Formula, Symmetry, System, Functional, Remark, Result
Fe4NbY, "F-43m, cubic", -, ML-r²SCAN, -, magnetisation μ0M 0.94 T
BiNa3O2S4Y2, "C2/m, monoclinic", -, ML-r2SCAN shifted to the HSE06 gap + spin-orbit coupling, -, absorption threshold for vertical transitions at α = 1 μm⁻¹ 3.0 eV
ordered Ba6.5Ca6.5YMg, "I-4m2, tetragonal", -, ML-r²SCAN, -, product of resistivity and mean free path 67 ×10⁻¹⁶ Ω m²
Ba3La6MoO15, "Fdd2, orthorhombic", -, ML-r²SCAN, -, "c-axis hole mass mh,c 7 mₑ"
Br2PbGaF8, P2/m, -, ML-r²SCAN, -, magnetic moment per atom 0.00 Bohr magnetons per atom
NbMoB2, R-3m, -, ML-r²SCAN, -, reflectance at 450 nm 48 %
cubic PbTiO3(110) on top of tetragonal AlInAs2(100) [zincblende (110)], -, -, ML-r2SCAN+rVV10 with HSE06 band edges, -, conduction band offset of PbTiO3 with respect to AlInAs2 -1.0 eV
V2ZrGa, Fm-3m, -, ML-r²SCAN, -, Im ε_inter at ħω = 2 eV 22
AgO7Se2Ta, "Cmcm, orthorhombic", -, ML-r2SCAN+rVV10, -, DOS effective mass m*_DOS (holes) 12 mₑ
GaSrTe3Zr, "P21/m, monoclinic", -, ML-r2SCAN+rVV10, -, Im ε_inter at ħω = 1.25 eV 4.9
P10Si7Sr, "P1, triclinic", H in an interstitial position, ML-DD-RSH-CAM, further charges may be stable, (+/0) charge transition level below the CBM 0.0 eV
PPt6Y2, "C2/m, monoclinic", -, ML-r²SCAN, -, "absorption cross section per particle volume (C_abs/V) for a small sphere immersed in water, 400 to 700 nm 16 μm²/μm³"
K8LiTe, "C2, monoclinic", -, ML-r2SCAN+rVV10, -, bulk modulus −V(∂P/∂V) 9 GPa
cubic CaO(100) on top of trigonal SrZn2P2(0001), -, -, ML-r2SCAN+rVV10 with HSE06 band edges, -, conduction band offset of CaO with respect to SrZn2P2 1.5 eV
Zr4MnN2, Cmcm, -, ML-r²SCAN, -, Im ε_inter at ħω = 1.25 eV 28
In3Mg4Rh2, "C2/m, monoclinic", -, ML-r²SCAN, -, Im ε_inter at ħω = 3 eV 14
AgBr32K12Li3Tl16, "P21, monoclinic", -, ML-r2SCAN+rVV10 shifted to the HSE06 gap, -, real refractive index (589 nm) 2.1
N2NbSm, "Pnma, orthorhombic", -, ML-r²SCAN, -, stiffness matrix element C33 391 GPa
CuS4Y2, "P3m1, trigonal", -, ML-r2SCAN+rVV10, -, "ħω_p (intraband, unscreened) 2.0 eV"
I4SbTl, "C2/m, monoclinic", -, ML-r²SCAN, -, r2SCAN-calculated gap in the absence of spin-orbit effects 1.6 eV
F4GaNa, "Cmcm, orthorhombic", -, ML-r²SCAN, -, optical anisotropy Δn 0.02
Au2GaZn3, "Immm, orthorhombic", -, ML-r²SCAN, -, Im ε_inter at ħω = 1.5 eV 26
Fe4NbRh, "F-43m, cubic", -, ML-r²SCAN, -, imaginary relative permittivity (2nk) at 633 nm 32
AlAsS, "P21/c, monoclinic", -, ML-r²SCAN, -, mean sound speed 2.7 km/s
YCoPdTa2, I-4m2, -, ML-r²SCAN, -, Im ε_inter at ħω = 1.25 eV 29
GeLa2NiO6, P21/c, -, ML-r2SCAN+rVV10, -, highest magnetic moment on any atom 1.6 μB
AuPt2Zr, "Fm-3m, cubic", -, ML-r²SCAN, -, average interband contribution to Im(ε) in the 800–2500 nm range 29
C2GdKO6, "P3m1, trigonal", "C vacancy defect, in the growth that favours it most", ML-r2SCAN with HSE06 band edges, further charges may be stable, formation energy at the VBM for charge state +2 1.6 eV
CaGeMn, "P4/nmm, tetragonal", -, ML-r²SCAN, -, Ranganathan–Ostoja-Starzewski anisotropy index 0.19
Rb2GeF6, P-3m1, -, ML-r²SCAN, -, phonon cut-off frequency ν_max 636 cm^-1
Al3Sn, "Pmmn, orthorhombic", -, ML-r²SCAN, -, average interband contribution to Im(ε) in the 800–2500 nm range 87
AsBeSbSr2, "Cmc21, orthorhombic", at 300 K, ML-r2SCAN+rVV10, -, "anharmonic linewidth/frequency (heat-capacity-weighted, %) 1.3"